Surrogate-model predictions

tetragonal Pd4Se (110) on a tetragonal YSi2 (101) substrate / ML-estimated r2SCAN+rVV10 / ideal work of separation: 3.88 J/m^2
face-centered cubic Au (111) on an orthorhombic FeSe2 (001) substrate / ML-estimated r2SCAN+rVV10 (remark: this method failed a lab check: work of separation) / ideal work of separation: 1.3 J/m^2